Machine-learning estimates for possibly hypothetical materials (not simulated directly)

With ML-r2SCAN meta-GGA, we obtain for NaBS2H6 (space group No. 14) a total (electronic + ionic) dielectric constant of 4.9. Calculations on the manganese–palladium anti-site defect pair in Pd2MnGe (space group No. 225) (charge: 0) with ML-r2SCAN meta-GGA yield a site-exchange energy for two neighboring atoms of 0.4 eV. Calculations on the β-(Al0.125Ga0.875)2O3/β-Al0.5In0.5GaO3 heterojunction, (001) orientation, at the in-plane lattice constant of β-Al1.25In0.5Ga0.25O3 with an ML model of a dielectric-dependent hybrid + SOC (remark: this method failed a lab check) yield a VBM of β-Al0.25Ga1.75O3 relative to β-Al0.5In0.5GaO3 of -0.2 eV. Calculations on TiSi2(010) [Cmcm] on a monoclinic PbTi3O7(001) substrate with ML-r2SCAN+rVV10 with HSE06 band edges (remark: this method failed a lab check) yield a barrier height ΦBn of 0.6 eV. With ML-r2SCAN meta-GGA, we obtain for a dilute Nb impurity in La (space group No. 225) a solution energy relative to the elemental solute of 1.2 eV. With ML-HSE06 hybrid DFT, we obtain for the (01-12) surface plane of Ba2HgO3 (space group No. 164) (from the bulk band edges) an IP of 4.8 eV. With ML-HSE06 hybrid DFT, we obtain for Sr2GaNbO6 (space group No. 225) a predicted band-gap energy of 5.0 eV. Calculations on Sr4Ge6O12Se (space group I-43m) with ML-r2SCAN meta-GGA yield a predicted band-gap energy of 3.0 eV. With ML-r2SCAN+U, we obtain for SmMnCrTeO7 (space group No. 163) (remark: without LO-TO splitting) a highest phonon wavenumber at q = 0 (without LO–TO splitting) of 741 cm-1. With ML-HSE06 hybrid DFT, we obtain for K2Be2InSbAs2 (space group No. 216) a predicted band-gap energy of 1.2 eV. With ML-r2SCAN meta-GGA, we obtain for amorphous SiO2/HfO2 with an oxide layer of 75% Ca and 25% Ta (remark: a learned potential made the glass; this method failed a lab check; the HfO2 is largely crystalline) a ΔVth of -0.70 V. Calculations on the (211) surface plane of CaSn9Rh2 (space group No. 141) with ML-r2SCAN meta-GGA yield a surface energy σ of 0.6 J/m^2. Calculations on SiO2-Y2O3-TiO2 glass (molar ratio 81.5:8.7:9.8) with an ML model of a learned potential yield a density ρ of 2.7 g cm⁻³. Calculations on KTlZn2TeSe3 (space group No. 4) (temperature: 300) with ML-r2SCAN+rVV10 yield a r2SCAN-BTE orientationally averaged lattice thermal conductivity at room temperature in the isotopically pure limit of 0.7 W/m·K. Calculations on W2ZrSn (space group No. 194) with ML-r2SCAN+rVV10 yield a bulk modulus K of 188 GPa. Calculations on amorphous Al86Ca8Si6 oxynitride with 17% N with ML-r2SCAN with HSE06's shift (remark: a learned potential made the glass; this method failed a lab check) yield a predicted optical band gap (Tauc) of 5.0 eV. Calculations on Si(001) covered by Fe3Si, with interfacial Ge with ML-r2SCAN meta-GGA yield an interface energy of 2.1 J/m^2. Calculations on the (102) surface plane of AgBe2GaSe4 (space group No. 121) with ML-r2SCAN meta-GGA yield an IP of 5.9 eV. With ML-r2SCAN with hybrid band edges, we obtain for GaN with an amorphous NbYO4 overlayer (remark: a learned potential made the glass; this method failed a lab check) a CBM of NbYO4 relative to GaN of 1.1 eV. With ML-r2SCAN meta-GGA, we obtain for the (001) surface plane of Sc2CuAg (space group No. 123) a work function φ of 4.0 eV. With ML-r2SCAN meta-GGA, we obtain for V_Ni^{×} in TiNiSi (space group No. 62) (Ni-rich regime) a ΔEf of 2.3 eV. With ML-r2SCAN+rVV10, we obtain for the (11-1) surface of Cs7Be4ZnTeAs5 (space group P21/c) an IP of 2.8 eV. Calculations on Pt(111) deposited on Si-terminated X1 oxyorthosilicate-type La2SiO5(010) with ML-r2SCAN+rVV10 with HSE06 band edges yield a barrier height ΦBn of 3.2 eV. With ML-r2SCAN meta-GGA, we obtain for VCo2Pt (space group Pmmn) (remark: without LO-TO splitting) a highest phonon wavenumber at q = 0 (without LO–TO splitting) of 274 cm-1.